Estimated by a model fitted to DFT

cubic In2O3, N–Si complex (N_i–Si_In) by surrogate HSE06 hybrid DFT (remark: shallow levels aren't counted) → (+1/0) level relative to the valence band maximum 1.89 eV